formula & functional & estimated second layer's gap [eV] \\
\hline
interface of Ga0.6875In0.3125As with Al0.5Ga0.5As0.375Sb0.625, pseudomorphic on GaAs(001) & ML-HSE06+SOC & 1.0 \\
interface of Ga0.6875Al0.3125Sb with In0.9375Al0.0625As0.9375Sb0.0625, pseudomorphic on Hg0.25Mg0.75Se(110) & ML-HSE06+SOC & 0.36 \\
interface of GaSb0.1875P0.8125 with Al0.625In0.375P, pseudomorphic on GaAs(110) & ML-HSE06+SOC & 2.2 \\
interface of Zn0.875Mg0.125O with Mg0.25Cd0.0625Zn0.6875O, pseudomorphic on ZnO(10−10) & ML-HSE06+SOC & 2.9 \\
In0.9375Ga0.0625As/In0.8125Ga0.1875As0.625P0.375 on GaSb(001) & ML-HSE06+SOC & 0.45 \\
GaAs0.875P0.125/Al0.0625Ga0.9375As on In0.625Al0.375P(001) & ML-HSE06+SOC & 1.2 \\
interface of AlSb0.8125As0.1875 with In0.375Al0.625As0.3125Sb0.6875, pseudomorphic on In0.0625Al0.4375Ga0.5As0.5Sb0.5(001) & ML-HSE06+SOC & 1.1 \\
interface of Al0.5625Ga0.4375As0.3125P0.6875 with AlP0.4375As0.5625, pseudomorphic on GaAs(001) & ML-HSE06+SOC & 1.9 \\